A fitted model's guesses for materials that may not exist (not calculations).

amorphous Ge51Te30Se19 by an ML model of a learned potential -> ρ_mass 5.11 g/cm^3